A fitted model's guesses

[ML-DFT-HSE06] YVCo₂Sb₂ (space group Pmn2₁, no. 31), (110) slab, from the bulk band edges: valence band maximum below the vacuum level = 4.3 eV
[ML-r2SCAN+U] Ba₄CoTa₁₀O₃₀ (space group Imm2, no. 44), (152) slab, from the bulk band edges: valence band maximum below the vacuum level = 6.6 eV
[ML-DFT-HSE06] SrNi3Nb2O8(OH)2 (space group R-3m), (10-110) surface, from the bulk band edges: valence band maximum below the vacuum level = 6.4 eV
[ML-DFT-r2SCAN] AgZn₂GaS₄ (space group I4̄2m, no. 121), (001) slab, from the bulk band edges: valence band maximum below the vacuum level = 5.7 eV
[ML-r2SCAN+U] Zn₂SiO₄ (zinc silicate) (space group Pnma, no. 62), (100) slab, from the bulk band edges: valence band maximum below the vacuum level = 7.1 eV
[ML-DFT-HSE06] SrSi6N8 (space group Imm2), (010) surface, from the bulk band edges: valence band maximum below the vacuum level = 6.6 eV
[ML-DFT-r2SCAN] Ge2TiO6 (space group C2/c), (100) surface, from the bulk band edges: valence band maximum below the vacuum level = 8.4 eV
[ML-r2SCAN+U] NiHfF₆ (space group R3̄, no. 148), (011̄2) slab, from the bulk band edges: valence band maximum below the vacuum level = 9.4 eV
[ML-DFT-HSE06] K₂HfF₆ (potassium hexafluorohafnate) (space group P3̄m1, no. 164), (011̄1) slab, from the bulk band edges: valence band maximum below the vacuum level = 10.5 eV
[ML-r2SCAN+rVV10] In2SiF8 (space group C2/m), (201) surface, from the bulk band edges: valence band maximum below the vacuum level = 7.4 eV
[ML-r2SCAN+rVV10] BaZnSiS₄ (space group P2₁/m, no. 11), (001) slab, from the bulk band edges: valence band maximum below the vacuum level = 4.1 eV
[ML-DFT-HSE06] Pr₂O₂S (praseodymium oxysulfide) (space group P3̄m1, no. 164), (0001) slab, from the bulk band edges (remark: 4f levels left out): valence band maximum below the vacuum level = 5.8 eV
[ML-DFT-r2SCAN] BaPdTeO6 (space group P312), (11-20) surface, from the bulk band edges: valence band maximum below the vacuum level = 7.0 eV
[ML-DFT-r2SCAN] Ca₅Sb₃H (space group P6₃/mcm, no. 193), (101̄1) slab, from the bulk band edges: valence band maximum below the vacuum level = 3.0 eV
[ML-DFT-HSE06] Fe₃₂PtO₃₇ (space group Cm, no. 8), (100) slab, from the bulk band edges: valence band maximum below the vacuum level = 4.8 eV
[ML-DFT-HSE06] CdZn3Te4 (space group P-43m), (210) surface, from the bulk band edges: valence band maximum below the vacuum level = 5.7 eV
[ML-DFT-HSE06] C12H36AgBiBr12N4 (space group P-1), (001) surface, from the bulk band edges: valence band maximum below the vacuum level = 6.5 eV
[ML-DFT-HSE06] CaMg₂N₂ (calcium magnesium nitride) (space group C2, no. 5), (001) slab, from the bulk band edges: valence band maximum below the vacuum level = 3.3 eV
[ML-DFT-HSE06] Na₂TiO₃ (space group Cc, no. 9), (100) slab, from the bulk band edges: valence band maximum below the vacuum level = 5.6 eV
[ML-DFT-HSE06] Mg₂Be₃Zn₃Se₈ (space group P4̄3m, no. 215), (100) slab, from the bulk band edges: valence band maximum below the vacuum level = 6.3 eV
[ML-DFT-HSE06] ordered Cs₀.₄Rb₀.₆H (space group C2/m, no. 12), (001) slab, from the bulk band edges: valence band maximum below the vacuum level = 3.4 eV
[ML-DFT-r2SCAN] LaTlW2O8 (space group C2/m), (001) surface, from the bulk band edges: valence band maximum below the vacuum level = 6.4 eV
[ML-r2SCAN+rVV10] C6H3Br3O2 (space group P212121), (001) surface, from the bulk band edges: valence band maximum below the vacuum level = 6.2 eV
[ML-DFT-HSE06] CrVMoO₇ (space group P1̄, no. 2), (011) slab, from the bulk band edges: valence band maximum below the vacuum level = 9.1 eV